Machine-learned estimates follow: all values approximate what the named method would give, and none is a calculation or measurement. Some random noise has been added.

Checked the ML-predicted HSE06 complex binding energy for neutral defects (energy cost of separating the pair) for the Sr<sub>Si</sub>-H<sub>i</sub> complex in Si-I and got 2.2 eV.
As for the NiAl(110)/WB(112) (α-MoB type) interface after the addition of an amount of C equivalent to 0.20 ML (remark: this method has passed no lab check, and failed one on pairs that react), the work of separation (relaxed separated slabs minus the joined interface, per unit area, with the impurity on its preferred side) with ML-predicted r²SCAN+rVV10 comes out at 3.0 J m-2.
System: an interstitial S atom bound to a vacant site bordered by two Al in substitutional positions in diamond-cubic Ge (Fd-3m) (remark: all defects neutral); functional: ML-predicted HSE06; stepwise interstitial binding energy: about 4.47 eV.
Question: For a vacancy whose nearest neighbours include three As in diamond cubic elemental silicon with an extra W atom between lattice sites attached, what is the interstitial trapping energy (energy before capture minus energy after, neutral charge states throughout) in ML-predicted HSE06? Answer: 1.7 eV.
Density functional theory with ML-predicted r2SCAN puts the segregation energy (dopant energy at the best interface site minus that inside the semiconductor) for a single N interstitial placed at the PtGe (MnP type)-on-Si(111) interface (remark: an idealized interface) at -0.40 eV.
For an extra Ta atom between lattice sites at the Pt/Ge(111) interface (remark: an idealized interface), the ML-predicted r2SCAN dopant segregation energy is about -3.1 eV.
[ML-predicted r²SCAN+rVV10] The work of separation (relaxed, with the impurity staying on whichever surface gives the lower energy) for the V(110)/TiO2(100) (rutile structure) interface after the addition of 0.46 ML of Cr (remark: this method failed a lab check: a work of adhesion's change between two substrates) is about 2.6 J m-2.
The relaxed work of adhesion obtained with ML-predicted r²SCAN+rVV10 for Ru(0001) bonded to MoO2(-101) (tugarinovite type) with F at 11.1 atoms per nm² in between (remark: this method has passed no lab check, and failed one on pairs that react) is about 1.5 J m-2.
Question: For TiAl(101) deposited over 11.9 atoms/nm² of F on Al-terminated V2AlC(0001) (211 MAX type) (remark: this method has passed no lab check, and failed one on pairs that react), what is the relaxed work of separation (cost per unit area of detaching the film, with the impurity on the more favourable face) in ML-predicted r²SCAN+rVV10? Answer: 0.7 J m-2.
In the case of the interface between Mo(110) and Pd2Si(10-11) (Fe2P type) containing O impurities at 1.2e15 cm⁻² (remark: this method has passed no lab check, and failed one on pairs that react), the relaxed work of separation (impurity left on the energetically preferred surface) from ML-predicted r²SCAN+rVV10 is about 1.2 J m-2.
Note that the ML-predicted r²SCAN+rVV10 work of separation for the Au(111)-on-SrO-terminated SrTiO3(001) (cubic perovskite type) interface carrying 0.92 ML of Al (remark: this method failed a lab check: a work of adhesion's change between two substrates) is 1.40 J m-2.
Going by ML-predicted HSE06, the complex binding energy (neutral pair from neutral constituents, > 0 is attractive) for a complex of Se-site S and Zn-site Ca in ZnSe should be about 0.6 eV.
Using ML-predicted HSE06, we find that the binding energy (positive if they attract) (between neutral defects) for a Cl–Fe defect pair (Cl$_{\mathrm{Si}}$–Fe$_{\mathrm{i}}$) in diamond cubic Si is 2.1 eV.
The relaxed work of separation obtained with ML-predicted r²SCAN+rVV10 for Pt(111) in contact with HfO2(101) (tetragonal zirconia structure) across an interface containing 8.9e14 atoms/cm² of Al (remark: this method failed a lab check: a work of adhesion's change between two substrates) is 1.81 J m-2.
With the ML-predicted HSE06 functional, the complex binding energy (neutral defects, positive means attraction) for S on O's site next to interstitial Fe in α-Al2O3 (R-3c) works out to 0.2 eV.
The ML-predicted HSE06 result for the incremental interstitial binding energy of a vacancy whose nearest neighbours include three In in silicon after capturing one Mn atom in an interstitial position (remark: all defects neutral) is 2.2 eV.
Method: ML-predicted HSE06; property: complex binding energy (neutral pair from neutral constituents, positive if bound); structure: a H–F defect pair (H_i–F_O) in C-type yttria; value: 1.2 eV.
